Properties predicted by machine learning for real and hypothetical materials

Crystal & Functional & Remark & Work of interfacial separation [J m⁻²] \\
\hline
Pbcn MgTe2O5(010) on Pna21 MgGeN2(100), fit 2 & ML-r²SCAN+rVV10 & this method failed a lab check & 1.80 \\
Cmcm LaRh(001) on R-3m Bi2Se3(0001) & ML-r²SCAN+rVV10 & this method failed a lab check & 1.70 \\